{"compound": "Zr2VAuN", "space_group": "P4/mmm", "method": "ML-r²SCAN", "bulk over shear modulus": 1.8}
{"compound": "tetragonal Te4 Tl2 Zn1", "space_group": "I4̄2m, #121", "method": "ML-r2SCAN+rVV10", "bulk over shear modulus": 2.2}
{"compound": "triclinic F8 O1 V2", "space_group": "P1, #1", "method": "ML-r2SCAN+U+rVV10", "bulk over shear modulus": 1.4}
{"compound": "rhombohedral Ca1 Fe1", "space_group": "R3̄m, #166", "method": "ML-r2SCAN+rVV10", "bulk over shear modulus": 2.0}